Task: estimate the ML-r2SCAN result for the (11-21) surface of Ta2H [P-31m].
Answer: F adsorption energy (r2SCAN) -2.27 eV